Estimates for ideal, clean interfaces

Crystal & Method & Remark & Work of separation [J/m²] \\
\hline
Cu (110) deposited on ZrSi2 (021) & ML-r²SCAN+rVV10 & - & 2.95 \\
Ni (111) deposited on Cu2CdGeTe4 (001) & ML-r²SCAN+rVV10 & this method failed a lab check: work of separation & 1.93 \\
Ti5Te4 (110) deposited on Sr3V2O8 (01-12) & ML-r²SCAN+rVV10 & this method failed a lab check: work of separation & 0.84 \\
I41md NbAs(101) on P-3m1 ZrSe2(0001) & ML-r²SCAN+rVV10 & this method failed a lab check: work of separation & 0.62 \\
ZrSi2 (001) deposited on Y2C (0001) & ML-r²SCAN+rVV10 & - & 2.41 \\
hexagonal NbN (10-10) deposited on As2Te3 (100) & ML-r²SCAN+rVV10 & this method failed a lab check: work of separation & 0.27 \\
interface between Rh (111) and MgB2 (10−11) & ML-r²SCAN+rVV10 & this method has passed no lab check, and failed one on pairs that react & 4.2 \\
Fm-3m K2PtCl6(100) on Fm-3m SrF2(111) & ML-r²SCAN+rVV10 & - & 0.16 \\